These calculated values have been blurred a little, so none is exact

β-Si3N4, nearest-neighbour pair of substitutional Si on the N site and P on the Si sublattice; approximate HSE06 (remark: P_Si–Si_N(-2) can rearrange into a lower defect; some electrons of P_Si–Si_N(-3) may be the host's own; P_Si–Si_N can rearrange into a lower defect); (-2/-3) level measured from the valence band maximum 5.95 eV
monoclinic HfO2, nearest-neighbor pair of sulfur replacing an oxygen atom and a lutetium atom occupying a hafnium site; approximate HSE06 (remark: a level of Lu_Hf–S_O may be missing); ε(+3/+1) referenced to the valence band edge 1.35 eV
diamond cubic Si (space group Fd-3m), Te_Si substitution paired with a missing Si atom; approximate HSE06; 0/-1 thermodynamic level (from VBM) 0.53 eV
CuAu-I ordered InGaAs2 (space group P-4m2), Si on Ga's site next to a vacancy of In, an ordered alloy; approximate HSE06 (remark: Si_Ga–v_In(-1) can rearrange into a lower defect; Si_Ga–v_In(-2) can rearrange into a lower defect; Si_Ga–v_In can rearrange into a lower defect); -1/-2 thermodynamic level (from VBM) 0.58 eV
cuprite (Cu2O), Na on Cu's site next to interstitial H; approximate HSE06; +1/0 level, VBM-referenced 0.66 eV
zircon-type ZrSiO4, P_Si-V_Si pair; approximate HSE06 (remark: the host may rearrange around P_Si–v_Si(+3); P_Si–v_Si(+3) has rearranged away from the named sites; the host may rearrange around P_Si–v_Si(+2); P_Si–v_Si can rearrange into a lower defect; a lower state of P_Si–v_Si(+2) may be missing; a lower state of P_Si–v_Si(+3) may be missing); location of ε(+3/+2) above the valence band edge 0.92 eV
α-Ge, Al_Ge substitutional defect with an interstitial F atom as its nearest neighbour; approximate HSE06; position of the 0/-2 level above the VBM 0.94 eV
rock-salt MgO, V_O defect immediately neighbouring substitutional Sc on the Mg site; approximate HSE06; +3/+2 thermodynamic level (from VBM) 2.23 eV